Neural-network predictions (not calculations).

AuAs2 in P-3m1 was studied in ML-PBEsol, where its estimated band gap equals 0.00 eV.

Ca3Ni2Rh2Ge4 in P-3m1 was studied in ML-r²SCAN, where its energy of formation equals -0.65 eV per atom.

Within ML-r²SCAN+rVV10, monolayer BiOBr on an As (01-12) electrode is found to have a unrelaxed work of separation of 0.27 J/m².

Within an ML model of the study of a defect (r²SCAN, against HSE06's band edges), O-site N in Bi3InO6 in R-3 (remark: further charges may be stable) is found to have a defect's formation energy in mid-gap, under the growth that favours it of 2.56 eV.

amorphous Sn22Ge17Se61 was studied in ML-r²SCAN with HSE06's shift (remark: a learned potential made the glass; this method failed a lab check), where its estimated Tauc gap equals 1.24 eV.

Within ML-r²SCAN, MnCe5C6 in C2/m is found to have an estimated band gap of 0.00 eV.

Within ML-r²SCANh, ScGa3(AlO3)4 in R32 (remark: without LO-TO splitting) is found to have a top optical phonon of 792 cm⁻¹.

amorphous Sc52Si48 oxynitride with 18% N was studied in an ML model of a learned potential, where its density equals 3.19 g/cm³.

Within ML-r²SCAN+rVV10, TiN(001) on Sc2O3(110) (bixbyite structure) (remark: this method failed a lab check) is found to have a work of separation of 1.30 J/m².

Within ML-r²SCAN, an amorphous SiO2/HfO2 gate stack with UO_x dipole layer (remark: a learned potential made the glass; this method failed a lab check; the HfO2 is largely crystalline) is found to have a threshold shift of -0.257 V.

InAsTe2 in P4/mmm was studied in ML-r²SCAN, where its estimated band gap equals 0.00 eV.

Al vacancy in Ca2Mg7Al3P9 in P63 was studied in ML-r²SCAN with HSE06 band edges (remark: further charges may be stable), where its transition level above valence band (0/-1) equals 0.68 eV.

TiGa6SbP2Se7 in Cmm2 was studied in ML-r²SCAN+rVV10, where its energy of formation equals -0.64 eV per atom.

Within ML-HSE06+SOC, the junction between InxGa1−xN (x = 0.125) and ZnO grown on Al0.5625Ga0.4375N(0001) (remark: this method failed a lab check) is found to have an electron barrier from the first layer into the second of -0.02 eV.

SrLa2Zr6N9 in C2/m was studied in ML-r²SCAN, where its shear modulus equals 131 GPa.

the junction between ZnS1−xTex (x = 0.0625) and InxGa1−xP (x = 0.1875) grown on GaAs(001) was studied in ML-HSE06+SOC (remark: this method failed a lab check), where its electron barrier from the first layer into the second equals 0.05 eV.

The (100) surface of Y3HoMn3NiO12 in P-421m was studied in ML-r²SCAN, where its adsorption energy of CH3 by r2SCAN equals -0.09 eV.

Within ML-HSE06, Pr-site Mg in BaPr2ZnS5 in I4/mcm (remark: further charges may be stable; 4f levels left out) is found to have a transition level above valence band (0/-1) of 0.30 eV.

Sc3Ge2BiSe4 in I4/mmm was studied in ML-r²SCAN, where its plasma frequency equals 4.75 eV.

In0.1875Ga0.8125P0.8125Sb0.1875/In0.4375Ga0.5625P on GaSb(001) was studied in ML-HSE06+SOC (remark: this method failed a lab check), where its hole barrier from the first layer into the second equals 0.28 eV.

Cu/As site exchange in CuAs2O6 in Pbcn (charge: 0) was studied in ML-r²SCAN, where its energy to exchange two nearby atoms equals 2.26 eV.

The (010) surface of Ac2O3 in C2/c (from the bulk band edges) was studied in ML-HSE06, where its ionization potential equals 4.67 eV.

amorphous (Sc2O3)0.62(Al2O3)0.38 was studied in ML-r²SCAN (remark: a learned potential made the glass), where its estimated gap with tail states equals 4.08 eV.

A neutral N vacancy in Mg4SiN4 in P-1 (in the nitrogen-rich limit) was studied in ML-r²SCAN, where its defect formation energy equals 4.18 eV.

A neutral O vacancy in Ba2MoO3F4 in Cc (in the oxygen-rich limit) was studied in ML-r²SCAN, where its defect formation energy equals 4.20 eV.

Within ML-r²SCAN with HSE06 band edges, the BAs (001)/TiPdGe interface (remark: this method failed a lab check) is found to have an electron barrier of 1.15 eV.

Within ML-r²SCAN, the (221) surface of Ca2YSn9 in P4/mmm is found to have a surface energy of 0.52 J/m².

Co(0001) on K-ended KMgF3(001) (cubic perovskite structure) was studied in ML-r²SCAN+rVV10 with HSE06 band edges, where its electron barrier equals 5.70 eV.

Within ML-r²SCAN, LiMgScO3 in P31m is found to have a mean lattice thermal conductivity with one isotope of each element at 300 K by the Boltzmann equation in r2SCAN of 11.4 W/(m K).

Within ML-r²SCAN+rVV10 with HSE06 band edges, an As vacancy in ordered AlAs0.875P0.125 in F-43m (remark: further charges may be stable) is found to have a transition level above valence band (+1/0) of 1.38 eV.

Within ML-r²SCAN+rVV10 with HSE06 band edges, monolayer WSe2 on a ZrSiS electrode (remark: this method failed a lab check) is found to have an electron barrier of 1.35 eV.

La4Al2GaBO12(112) in P2_1/c was studied in ML-r²SCAN, where its ionization potential equals 6.08 eV.